orthorhombic Sb2Se3(100) on orthorhombic PdS2(001), lattice match 2 | ML-r²SCAN+rVV10 | interface dipole -0.1 eV
cubic LaSb(100) on monoclinic Bi2Se3O10(100) | ML-r²SCAN+rVV10 | interface dipole -1.4 eV
monoclinic MoTe2(001) on orthorhombic Cu2MgSiS4(010) | ML-r²SCAN+rVV10 | interface dipole -0.1 eV
tetragonal HfSiO4(101) on tetragonal CuInS2(110) | ML-r²SCAN+rVV10 | interface dipole -1.1 eV
Pnma NaMgF3(001) on Fd-3m Lu2Sn2O7(110) | ML-r²SCAN+rVV10 | interface dipole 0.0 eV
trigonal Er2O2Se(0001) on cubic Ge(100) | ML-r²SCAN+rVV10 | interface dipole -1.2 eV
orthorhombic CoAsS(010) on tetragonal CuGaS2(110) | ML-r²SCAN+rVV10 | interface dipole -0.1 eV
cubic SrO(100) on tetragonal AgAlTe2(110) | ML-r²SCAN+rVV10 | interface dipole -2.2 eV
cubic HoAs(100) on cubic CdTe(110) | ML-r²SCAN+rVV10 | interface dipole -0.6 eV
tetragonal Pb2ZrTiO6(100) [perovskite (110)] on orthorhombic Na3AgO2(001) | ML-r²SCAN+rVV10 | interface dipole 3.1 eV
I41/a ZrGeO4(103) on Pnma YAlO3(001) | ML-r²SCAN+rVV10 | interface dipole 0.8 eV
R3m InSe(0001) on R-3m LiRhO2(0001) | ML-r²SCAN+rVV10 | interface dipole 1.6 eV
tetragonal Mo3B2(201) on tetragonal CdZnTe2(001) [zincblende (100)] | ML-r²SCAN+rVV10 | interface dipole 0.3 eV
tetragonal MoO2(100) on orthorhombic BaTiO3(010) | ML-r²SCAN+rVV10 | interface dipole 2.0 eV
trigonal Nd2O3(01-11) on trigonal Er2O2Se(0001) | ML-r²SCAN+rVV10 | interface dipole -0.5 eV
P-3m1 Rb2PtC2(10-10) on R3m HoSe(0001) | ML-r²SCAN+rVV10 | interface dipole -2.3 eV